* non-crystalline ScAlSiOx (Sc:Al:Si = 45:43:12): ML-r²SCAN (remark: a learned potential made the glass) static dielectric constant ε0 12.3
* non-crystalline GaZnGeAlOx (Ga:Zn:Ge:Al = 33:29:21:17): ML-r²SCAN (remark: a learned potential made the glass) static dielectric constant ε0 10.5
* amorphous Si78Ge15Al7 oxide: ML-r²SCAN (remark: a learned potential made the glass) static dielectric constant ε0 4.16
* non-crystalline Al-Y-La-O-N (cation ratio Al:Y:La = 74:20:6, N/(N+O) = 0.32): ML-r²SCAN (remark: a learned potential made the glass) static dielectric constant ε0 12.6
* amorphous Al95Sc5 oxide: ML-r²SCAN (remark: a learned potential made the glass) static dielectric constant ε0 9.0
* non-crystalline GeZnSnOx (Ge:Zn:Sn = 40:35:25): ML-r²SCAN (remark: a learned potential made the glass) static dielectric constant ε0 11.5
* non-crystalline hafnium zirconium titanium oxide (Hf0.51Zr0.31Ti0.18O2): ML-r²SCAN (remark: a learned potential made the glass) static dielectric constant ε0 22.0
* non-crystalline AlMgZnOx (Al:Mg:Zn = 57:34:9): ML-r²SCAN (remark: a learned potential made the glass) static dielectric constant ε0 9.1
* non-crystalline Si–Se–S (8 at.% Si, 71 at.% Se and 21 at.% S): ML-r²SCAN (remark: a learned potential made the glass) static dielectric constant ε0 6.63
* non-crystalline Si-Bi-O-N (cation ratio Si:Bi = 69:31, N/(N+O) = 0.32): ML-r²SCAN (remark: a learned potential made the glass) static dielectric constant ε0 10.6
* non-crystalline Zn-In-Ga-O (cation ratio Zn:In:Ga = 64:22:14): ML-r²SCAN (remark: a learned potential made the glass) static dielectric constant ε0 13.3
* non-crystalline Zr-Al-Ta-O-N (cation ratio Zr:Al:Ta = 49:32:19, N/(N+O) = 0.17): ML-r²SCAN (remark: a learned potential made the glass) static dielectric constant ε0 20.0
* non-crystalline indium silicon oxide (Si/(In+Si) = 0.11): ML-r²SCAN (remark: a learned potential made the glass) static dielectric constant ε0 14.9
* non-crystalline SiC (atomic ratio Si:C = 85:15, 2.293 g/cc): ML-r²SCAN (remark: a learned potential made the glass) static dielectric constant ε0 17.5
* non-crystalline As–Te–Se (38 at.% As, 10 at.% Te and 52 at.% Se): ML-r²SCAN (remark: a learned potential made the glass) static dielectric constant ε0 13.2
* non-crystalline zirconium magnesium oxide (Mg/(Zr+Mg) = 0.08): ML-r²SCAN (remark: a learned potential made the glass) static dielectric constant ε0 23.6
* amorphous Si80N5B15 at 2.330 g/cm³: ML-r²SCAN (remark: a learned potential made the glass) static dielectric constant ε0 18.8
* non-crystalline SrWOx (Sr:W = 63:37): ML-r²SCAN (remark: a learned potential made the glass) static dielectric constant ε0 11.1
* non-crystalline Sn-In-Ga-O (cation ratio Sn:In:Ga = 61:26:13): ML-r²SCAN (remark: a learned potential made the glass) static dielectric constant ε0 14.7
* non-crystalline AlAsSe (atomic ratio Al:As:Se = 50:10:40): ML-r²SCAN (remark: a learned potential made the glass) static dielectric constant ε0 10.4
* amorphous Ta38Al32Y18Hf12 oxide: ML-r²SCAN (remark: a learned potential made the glass) static dielectric constant ε0 15.6
* amorphous Ta48Mg31Zr11Hf10 oxide: ML-r²SCAN (remark: a learned potential made the glass) static dielectric constant ε0 17.5
* non-crystalline indium hafnium oxide (Hf/(In+Hf) = 0.17): ML-r²SCAN (remark: a learned potential made the glass) static dielectric constant ε0 17.1
* non-crystalline Si-Al-O-N (cation ratio Si:Al = 85:15, N/(N+O) = 0.66): ML-r²SCAN (remark: a learned potential made the glass) static dielectric constant ε0 7.6
* non-crystalline AlSrSiOx (Al:Sr:Si = 68:27:5): ML-r²SCAN (remark: a learned potential made the glass) static dielectric constant ε0 9.2
* non-crystalline P-Ba-Al-O-N (cation ratio P:Ba:Al = 54:26:20, N/(N+O) = 0.19): ML-r²SCAN (remark: a learned potential made the glass) static dielectric constant ε0 8.3
* non-crystalline SnInBaOx (Sn:In:Ba = 50:44:6): ML-r²SCAN (remark: a learned potential made the glass) static dielectric constant ε0 15.1
* non-crystalline Si-Ca-Sr-B-O-N (cation ratio Si:Ca:Sr:B = 54:17:15:14, N/(N+O) = 0.28): ML-r²SCAN (remark: a learned potential made the glass) static dielectric constant ε0 8.3
* non-crystalline Ge–Se–S (23 at.% Ge, 50 at.% Se and 27 at.% S): ML-r²SCAN (remark: a learned potential made the glass) static dielectric constant ε0 6.69
* non-crystalline ZnInMgOx (Zn:In:Mg = 75:20:5): ML-r²SCAN (remark: a learned potential made the glass) static dielectric constant ε0 13.0
* non-crystalline Zr-Al-Hf-O-N (cation ratio Zr:Al:Hf = 41:40:19, N/(N+O) = 0.76): ML-r²SCAN (remark: a learned potential made the glass) static dielectric constant ε0 21.7
* amorphous Zr50Ta40Mo10 oxide: ML-r²SCAN (remark: a learned potential made the glass) static dielectric constant ε0 20.6